These calculated values have been blurred a little, so none is exact.

For the Ta–vacancy pair moving on the W sublattice in bcc tungsten, the formation energy ΔE<sub>f</sub> per vacancy expected from approximate DFT (r2SCAN) is about 4.30 eV.
Q: What is the approximate DFT (r2SCAN) metastable transition level ε(0/1-) measured from the VBM for Y substituting for Al next to Cl substituting for O in alpha-alumina (remark: the host may rearrange around Cl_O–Y_Al(-1))? A: about 7.05 eV.
Evaluating the segregation energy E<sub>seg</sub> from the AlAs interior for Sb substituting for As at the AlAs/GaAs(001) heterointerface (1.56×10¹⁴/cm²) with approximate DFT (r2SCAN) gives about -0.4 eV.
Approximate hybrid DFT (HSE06) 3D migration barrier for the N–vacancy pair moving on the Si sublattice in diamond-cubic silicon (charge state 0, unpaired electrons: 1) (remark: The program warned of excitonic_instability at the lowest form or on the highest hop, so an electronic state may not be the lowest): about 2.9 eV.
The approximate hybrid DFT (HSE06) value of the partitioning energy (bulk Ge minus bulk Si) for Na in an interfacial interstitial site of the Ge-on-Si(111) heterostructure (1.95×10¹⁴/cm²) is about -0.1 eV.
We report the approximate hybrid DFT (HSE06) E<sub>b</sub> (neutral pair from neutral constituents, isolated defects minus complex) for the F interstitial next to a substitutional In dopant in diamond cubic silicon (Fd-3m, no. 227) as 2.39 eV.
The short answer is that the approximate hybrid DFT (HSE06) E<sub>b</sub> (Ag<sub>Cd</sub><sup>1-</sup> + H<sub>i</sub><sup>1+</sup> ⇌ (Ag<sub>Cd</sub>–H<sub>i</sub>)<sup>0</sup>, isolated defects minus complex) for Ag on Cd's site next to interstitial H in zinc-blende CdTe (F-43m) is about 0.7 eV.
